A fitted model's guesses for real and hypothetical materials:

Crystal  Symmetry  System  Theory  WF [eV]
Al5Ni4  I4/mmm, tetragonal  (301)-oriented surface  ML-DFT-r2SCAN  4.73
AlN12Re11  R32, rhombohedral  (11-20)-oriented surface  ML-DFT (LDA)  5.26
W2Cr3Fe  R-3m  (0001) surface  ML-DFT-r2SCAN  4.27
Sc3ZnN  R-3c  (11-20) surface  ML-DFT-r2SCAN  2.45
GdTi3  P63/mmc, hexagonal  (21-30)-oriented surface  ML-DFT-r2SCAN  3.11
Ca2InZn7  P-4m2, tetragonal  (001)-oriented surface  ML-DFT-r2SCAN  3.32
Al4N4TaW  Pnma, orthorhombic  (012)-oriented surface  ML-DFT-r2SCAN  3.89
YNb6Sn6  Immm  (105) surface  ML-DFT-r2SCAN  4.16